Rough figures, taken from calculations and perturbed at random

| Formula | Symmetry | Case | Method | Remark | Result |
|---|---|---|---|---|---|
| Ge | - | O(Ge) diffusing via V(Ge) in the 0 charge state, diamond-cubic | approximate r2SCAN | At the lowest form or the saddle a carrier is only weakly bound, and spreads over much of the supercell | migration barrier (in all three dimensions) 1.68 eV |
| zinc-blende InP | - | nearest-neighbor pair of a H atom at an interstitial site and a H interstitial | approximate HSE06 | - | binding energy in the neutral charge state 2.01 eV |
| monoclinic HfO2 | - | complex of Sc in place of one Hf atom and a W_Hf substitution | approximate HSE06 | - | 0/-1 thermodynamic level (from VBM) 3.77 eV |
| hexagonal La2O3 | - | vacancy of O next to a vacancy of O | approximate HSE06 | - | binding energy of the pair in charge state +2 -0.87 eV |
| zinc-blende GaSb | F-43m | H_i interstitial beside a vacant Ga site | approximate HSE06 | - | binding energy evaluated at mid-gap 1.43 eV |
| Cu | Fm-3m | Cu-site Mg with an adjacent Cu vacancy, fcc | approximate r2SCAN | - | migration barrier (in all three dimensions) 0.47 eV |
| wurtzite AlN | P63mc | germanium replacing an aluminum atom | approximate HSE06 | - | ε(+1/-1) measured down from the conduction band edge 1.19 eV |
| α-quartz SiO2 | P3221 | single H interstitial with the C_O substitutional defect as its nearest neighbour | approximate HSE06 | - | thermodynamic 0/-1 level above the valence band 5.17 eV |